Surrogate-model predictions

When CuAl(10-1) deposited on AgCl(100) is calculated with ML-predicted r2SCAN+rVV10 (remark: this method failed a lab check: work of separation), the work per unit area to separate the interface into two free surfaces is 1.5 J m⁻². We ran ML-predicted r2SCAN+rVV10 on NdSe(100) deposited on LaRh(010) and found that its work per unit area to separate the interface into two free surfaces is 1.01 J m⁻². We ran ML-predicted r2SCAN+rVV10 on CuTe(001) deposited on YAg(110) and found that its work per unit area to separate the interface into two free surfaces is 1.42 J m⁻². When TiN(100) deposited on CaCrO4(101) is calculated with ML-predicted r2SCAN+rVV10 (remark: this method failed a lab check: work of separation), the work per unit area to separate the interface into two free surfaces is 1.59 J m⁻². When cubic TaN(100) deposited on Zr5Te4(110) is calculated with ML-predicted r2SCAN+rVV10, the work per unit area to separate the interface into two free surfaces is 1.34 J m⁻². We ran ML-predicted r2SCAN+rVV10 on Ni3Sn4(100) deposited on δ-NbN(100) and found that its work per unit area to separate the interface into two free surfaces is 2.29 J m⁻². When FeNi(100) deposited on Cs(110) is calculated with ML-predicted r2SCAN+rVV10, the work per unit area to separate the interface into two free surfaces is 0.95 J m⁻². When AuSn(10-11) deposited on V(100) is calculated with ML-predicted r2SCAN+rVV10, the work per unit area to separate the interface into two free surfaces is 3.19 J m⁻².